ML estimates for possibly hypothetical materials (not simulated directly).

Zn4Si2BIrPd12 (space group R-3m) / ML-r²SCAN / interband ε2 (1 eV): 42
Ba2Cu4O8Yb (space group Cmmm) / ML-r²SCAN (remark: probably metallic, and in good metals electrons carry most of the heat) / minimum lattice thermal conductivity: 1.0 W/(m K)
Cl6GdNaRb2 (space group Fm-3m) / ML-r²SCAN / largest atomic moment: 7 μB
B2LuNa3O6 (space group P21/c) / ML-r²SCAN / hydrostatic bulk modulus: 70 GPa